Provenance: each value below was estimated by a machine-learned model emulating the named method, and none was calculated or measured. Some random noise has been added.

If estimated r²SCAN is used for one O atom in an interstitial position at the Si(110) face beneath a layer of Nb (bcc) (remark: an idealized interface), the resulting minimum segregation energy (interface minus semiconductor interior, at the most favourable site) is about -0.4 eV.
The value we adopt for the estimated r²SCAN best-site segregation energy (interface minus semiconductor interior) of Sn on the Si sublattice at the plane of contact between a-Ta0.6Si0.4O2.3 and Si(001) (remark: an idealized interface; a learned potential made the glass) is about 0.0 eV.
The segregation energy per dopant atom for Sb on a host lattice site at the interface of CoSi2 on Ge(111) (remark: an idealized interface), according to estimated r²SCAN, is -1.2 eV.
The estimated r²SCAN value of the energy of segregation (dopant at the optimal interface site minus dopant in the semiconductor) for one In atom in place of a host Si atom at the Si(001) face beneath a layer of Cu (remark: an idealized interface) is about -1.4 eV.
Here the dopant segregation energy (best interface site relative to the semiconductor interior, negative if the interface is preferred) for the Os/SiGe(001) interface with interstitial Cr (remark: an idealized interface) is given by estimated r²SCAN as about -1.9 eV.
